Estimates, from a fitted model

> what's the room-temperature ML-estimated fundamental gap of NaHg0.25Zn0.75Sb?
0.71 eV
> what's the room-temperature ML-estimated fundamental gap of CaBi3Cl11?
2.35 eV
> what's the room-temperature ML-estimated fundamental gap of RbNa2(OH)3?
4.57 eV
> what's the room-temperature ML-estimated fundamental gap of Li3AgSnF8?
4.78 eV
> what's the room-temperature ML-estimated fundamental gap of Sb2W0.94Ru0.06O6 (No. 2)?
2.07 eV
> what's the room-temperature ML-estimated fundamental gap of Ba1.6Eu0.4CuSe3O9?
2.31 eV
> what's the room-temperature ML-estimated fundamental gap of Li9Mn2As2P33?
0.58 eV
> what's the room-temperature ML-estimated fundamental gap of BaGaAuO3F2 (No. 190)?
4.03 eV